Estimates, from a fitted model

# ML-estimated band gap [electron volts]; ML-estimated melting temperature T_m [K]; ML-estimated enthalpy of formation [eV/atom]; ML-estimated atomic volume [Å^3]
Ag2W0.8Mo0.2O4 [Fd-3m, no. 227] = 3.2 1011 -1.33 14.4
In2Ag2S3O = 1.9 1197 -0.68 21
Sn2SbInTe5 = 0.42 793 -0.28 32
BaSiAs2 = 1.3 1509 -0.77 27
Ni1.8Mg0.2GeO4 [Fd-3m, no. 227] = 3.8 1978 -1.73 9.9
LuAl2.7Ga0.3Pb2O8 = 4.2 1588 -2.74 14.8
Ba2CoReN6 = 1.3 1410 -0.47 16.1
Li2MgSn3Se8 = 1.4 952 -0.79 25
lithium orthothiosilicate = 4.3 1204 -1.38 18.1
Ca2O3 = 4.8 1865 -2.68 13.2
Cd0.05In0.96Te0.04P0.95 = 1.4 1228 -0.33 26
CsGdCdO3 = 3.8 1635 -2.40 18.0
KFe(WO4)2 = 2.5 1332 -2.12 16.2
SrClO = 4.0 1099 -2.58 21
Te0.1Ir0.67S1.9 = 1.4 1399 -0.45 17.5
Rb2KCuS4 = 1.8 802 -0.95 28
Ca0.06Mn0.94O = 3.8 1892 -2.06 11.3
LiScSe2O6 = 5.5 1087 -1.96 13.8
Er0.6Gd0.4VO4 = 3.6 1942 -3.16 13.5
POs0.9Sm0.1S = 1.2 1816 -0.66 15.7
YAgS2 = 2.6 1456 -1.57 23
BaLi2Si2O6 = 7.1 1448 -3.07 12.2
Cr3Sn1.5Bi1.5Se8 = 0.50 1173 -0.55 23
EuCd0.9Zn0.1GeS4 = 2.5 1273 -1.19 24